Estimates, from a fitted model

compound | ML-estimated bulk modulus [GPa]
FeSb2O6 (P321) | 180
SmNi2P2 | 130
Lu3ReO8 (lutetium rhenium oxide) | 160
VN0.364P0.546 | 200
Ni-Ir compound Ni2Ir | 250
In2Bi0.94As0.06 (indium bismuth arsenide) | 41
GdSeF | 90
V-Co compound VCo | 200
Pt2Mg3Sb (platinum magnesium antimonide) | 100
iron dinitride | 230
Sc0.5Zr0.78F3.22 (scandium zirconium fluoride) | 65
orthorhombic CrC4 (chromium carbide) (Pnnm, orthorhombic) | 200
Sr4Te6H2S2O23 | 43
As0.21N0.79 | 17
IrMnP (iridium manganese phosphide) | 190
Nd2Ag4Ge2O9 | 100
Al0.6Cr4.4Ge3 (aluminum chromium germanide) | 120
Be39Sn3Sb2Pd4 | 110
AgCuAsO4 | 64
RbIF | 19
RhSiSe3 | 45
GaP0.63Sb0.37 | 77
PdSi2 (palladium silicide) | 140
Dy2BaFe2O7 (dysprosium barium iron oxide) | 150
Si0.24Te7.76Rh3 | 90
TmS5 | 26
SiZn2S4 | 60
Ca2ZrO4 (calcium zirconium oxide) | 130
CuP (copper phosphide) | 100
CaNb2N3 | 240
Cr-Al compound CrAl2 | 110
Ag-Au compound Ag0.94Au0.06 | 110